ML-r2SCAN on a learned potential's paths gives interstitial Ba diffusion in BaHf4O9 (Pmmn) (ion charge: 2, path: the easiest) a migration barrier E_m of 3.16 eV. ML-HSE06 on a learned potential's paths predicts that O vacancy hopping in FrSr2IO6 (R3) (ion charge: -2, path: the easiest) has a migration barrier E_m of 0.84 eV. ML-HSE06 on a learned potential's paths predicts that Ag migration by the interstitial mechanism in AgBiMo2O8 (C2/m) (charge: 1, path: the easiest) has a migration barrier E_m of 0.80 eV. ML-r2SCAN on a learned potential's paths predicts that O vacancy hopping in SrCu2O4 (I4_1/a) (ion charge: -2, path: the easiest) has a migration barrier E_m of 1.31 eV. ML-HSE06 on a learned potential's paths predicts that interstitial vanadium diffusion in VSi23O48 (C2) (ion charge: 2, path: the easiest) has a migration barrier E_m of 1.66 eV. ML-HSE06 on a learned potential's paths gives O vacancy hopping in C10H13O11Pr (P-1) (ion charge: -2, path: the easiest) a migration barrier E_m of 0.96 eV. ML-r2SCAN on a learned potential's paths gives O migration by the vacancy mechanism in HfSn3O8 (P-1) (charge: -2, path: the easiest) a migration barrier E_m of 1.14 eV. ML-r2SCAN on a learned potential's paths predicts that Bi migration by the vacancy mechanism in SiBiTe2Pb (Cmmm) (path: the easiest) has a migration barrier E_m of 0.88 eV. ML-HSE06 on a learned potential's paths gives Zn vacancy hopping in ZnCdS2 (Pccm) (ion charge: 2, path: the easiest) a migration barrier E_m of 1.20 eV. ML-r2SCAN on a learned potential's paths predicts that Nb vacancy hopping in Nb5Au2C3 (R-3m) (path: the easiest) has a migration barrier E_m of 3.01 eV. ML-r2SCAN on a learned potential's paths gives Ca vacancy hopping in Ca2ScGaO5 (Ima2) (ion charge: 2, path: the easiest) a migration barrier E_m of 1.52 eV. ML-HSE06 on a learned potential's paths predicts that Mg vacancy hopping in magnesium stannide (Fm-3m) (ion charge: 2, path: the easiest) has a migration barrier E_m of 0.55 eV. ML-r2SCAN on a learned potential's paths predicts that O vacancy hopping in CdIn2TiO6 (R3) (ion charge: -2, path: the easiest) has a migration barrier E_m of 0.91 eV. ML-r2SCAN on a learned potential's paths gives Ga vacancy hopping in Ba4GaMo2O11 (P-4m2) (path: the easiest) a migration barrier E_m of 2.64 eV. ML-r2SCAN on a learned potential's paths gives Ga migration by the interstitial mechanism in MgGa4 (Im-3m) (path: the easiest) a migration barrier E_m of 0.04 eV. ML-r2SCAN on a learned potential's paths gives interstitial Np diffusion in Ba2RhNpS6 (C2/m) (ion charge: 1, path: the easiest) a migration barrier E_m of 1.25 eV. ML-r2SCAN on a learned potential's paths gives Br vacancy hopping in magnesium bromide (P4_2/mnm) (ion charge: -1, path: the easiest) a migration barrier E_m of 0.64 eV. ML-HSE06 on a learned potential's paths predicts that Sn migration by the vacancy mechanism in SnZrO3 (Pbam) (charge: 2, path: the easiest) has a migration barrier E_m of 1.87 eV. ML-HSE06 on a learned potential's paths predicts that Sr migration by the vacancy mechanism in Sr2HfO4 (I4/mmm) (charge: 2, path: the easiest) has a migration barrier E_m of 1.32 eV. ML-r2SCAN on a learned potential's paths predicts that F vacancy hopping in CsWO3F (P-6) (ion charge: -1, path: the easiest) has a migration barrier E_m of 0.69 eV. ML-r2SCAN+rVV10 on a learned potential's paths gives interstitial As diffusion in SrAs2Te (Cmcm) (path: the easiest) a migration barrier E_m of 0.29 eV. ML-r2SCAN on a learned potential's paths predicts that Ni vacancy hopping in Ni3Cu (Pm-3m) (path: the easiest) has a migration barrier E_m of 1.07 eV. ML-HSE06 on a learned potential's paths predicts that Mg migration by the vacancy mechanism in Mg2Bi2O7 (Imma) (charge: 2, path: the easiest) has a migration barrier E_m of 1.45 eV. ML-r2SCAN+rVV10 on a learned potential's paths gives Sc vacancy hopping in scandium antimonide (F-43m) (ion charge: 3, path: the easiest) a migration barrier E_m of 0.78 eV. ML-r2SCAN on a learned potential's paths gives Hf vacancy hopping in HfRhZn11 (C2/m) (path: the easiest) a migration barrier E_m of 2.78 eV. ML-r2SCAN+rVV10 on a learned potential's paths gives Fe migration by the vacancy mechanism in Fe2Te3 (R-3m) (charge: 3, path: the easiest) a migration barrier E_m of 0.94 eV. ML-r2SCAN on a learned potential's paths predicts that O vacancy hopping in barium stannate (Imma) (ion charge: -2, path: the easiest) has a migration barrier E_m of 0.72 eV. ML-r2SCAN on a learned potential's paths gives Fe migration by the vacancy mechanism in Fe2B (I4/mcm) (path: the easiest) a migration barrier E_m of 1.33 eV. ML-HSE06 on a learned potential's paths gives Ta vacancy hopping in Mg2Ta2O7 (P2_1/c) (ion charge: 2, path: the easiest) a migration barrier E_m of 2.52 eV. ML-r2SCAN on a learned potential's paths gives N vacancy hopping in ScHf2CN2 (P4/nmm) (path: the easiest) a migration barrier E_m of 3.76 eV. ML-r2SCAN+rVV10 on a learned potential's paths gives Ge vacancy hopping in Al2GeTe2 (P3m1) (ion charge: 1, path: the easiest) a migration barrier E_m of 1.34 eV. ML-HSE06 on a learned potential's paths gives interstitial Ra diffusion in Ra2HfTiO6 (Fm-3m) (ion charge: 2, path: the easiest) a migration barrier E_m of 0.34 eV.